| Formula | Space group | System | Functional | Remark | Result |
|---|---|---|---|---|---|
| Ca$_3$Zn$_3$InGa$_{15}$Pd$_5$ | Pm, #6 | - | ML-r2SCAN | - | bulk modulus B$_0$ 83 GPa |
| RaZn(BO3)F | P-6 | K on Ra's site, in the growth that favours it most | ML-r²SCAN with HSE06 band edges | further charges may be stable | defect formation energy at mid-gap 0.13 eV |
| Ca2Tb2Hf5Ge9 | I4/mcm | (112) surface | ML-r2SCAN | - | work function Φ 3.50 eV |
| Ti$_2$NbZnB$_4$(21$\bar{3}$1) surface | P$\bar{6}$m2, #187 | - | ML-r2SCAN | - | work function Φ 4.15 eV |
| SrB4O7 | Pmn21 | (100) surface, from the bulk band edges | ML-r2SCAN | - | ionization potential 5.61 eV |
| Ba$_x$Pb$_{1-x}$HfO$_3$ (x = 0.5)–Sr$_{0.5}$Ca$_{0.5}$Sn$_{0.25}$Ti$_{0.75}$O$_3$ heterointerface, (001) orientation, at the in-plane lattice constant of La$_{0.5}$Bi$_{0.5}$AlO$_3$ | - | - | an ML model of a dielectric-dependent hybrid + spin-orbit coupling | this method failed a lab check | hole barrier from Ba$_{0.5}$Pb$_{0.5}$HfO$_3$ into Sr$_{0.5}$Ca$_{0.5}$Sn$_{0.25}$Ti$_{0.75}$O$_3$ 0.91 eV |
| CaThBi$_2$ | P4/mmm, #123 | - | ML-HSE06 with spin-orbit coupling | - | predicted energy gap 0.00 eV |
| TiN(001) on ZrO2(101) (tetragonal zirconia structure) | - | - | ML-r²SCAN+rVV10 with HSE06 band edges | - | electron barrier height 1.14 eV |